Every entry in this file is a machine-learned estimate of what the listed functional would return, not a calculated or measured result. Some random noise has been added.

Going by ML-estimated HSE06, the neutral-pair binding energy (positive when the pair is more stable than its separate neutral parts) for the first-neighbour pair formed by the In-on-Te substitution and S occupying one Mo site in monolayer MoTe2 should be 2.39 eV.
In this work, the segregation energy per dopant atom for an extra Ti atom between lattice sites at the boundary between Si(001) and a film of NbGe2 (remark: an idealized interface) at the ML-estimated r2SCAN level is about -1.73 eV.
What does ML-estimated HSE06 give for the neutral complex binding energy of the C-on-Ge substitution immediately neighbouring the N_Ge substitutional defect in germanium? about 0.07 eV.
Modelling the Ta interstitial in the first coordination shell of the Na_i defect in germanium with ML-estimated HSE06, one finds that the neutral-state binding energy is about 0.73 eV.
ML-estimated HSE06 binding energy (energy released when two neutral defects form a neutral pair) for the 1NN complex of substitutional Ni on the Sn site with a single Na atom replacing Sn in SnO2 (P42/mnm): 0.7 eV.
